Output of a DFT surrogate for possibly hypothetical materials (not first-principles results):

CuFeO2 (cuprous ferrite) [P3m1, No. 156] by ML-HSE06 hybrid DFT → electronic dielectric constant 6.40
h-indium manganite [P6_3cm, No. 185] by ML-r²SCAN+U and HSE06 → electronic dielectric constant 4.83
K3FeSi2O7 [P63/mmc] by ML-r2SCAN meta-GGA → electronic dielectric constant 3.04
Ba2SrFe2TeO9 [P-1, No. 2] by ML-r²SCAN+U and HSE06 → electronic dielectric constant 4.35
TlMnO4 [I41/a] by ML-HSE06 hybrid DFT → electronic dielectric constant 4.98
Mg7Cd2As2Te6 [P-3m1] by ML-r2SCAN meta-GGA → ε_elec from r2SCAN 8.3
SrLu2O4 (strontium lutetium oxide) [C2/m, No. 12] by ML-HSE06 hybrid DFT → electronic dielectric constant 3.59
Na5Sr2La2Al3F24 [Fdd2, No. 43] by ML-HSE06, on the structure from r²SCAN+U → electronic dielectric constant 2.04
LaMoN3 [R3c, No. 161] by ML-HSE06 hybrid DFT → electronic dielectric constant 10.3
Li9Sb3Te4S8 [P42_12, No. 90] by ML-HSE06, on the structure from r²SCAN → ion-clamped dielectric constant from the HSE06 hybrid functional 5.34
BaAgLiSnSe4 [C2, No. 5] by ML-HSE06 hybrid DFT → electronic dielectric constant 5.96
AgScSnS3 [Cmcm, No. 63] by ML-HSE06 hybrid DFT → electronic dielectric constant 9.1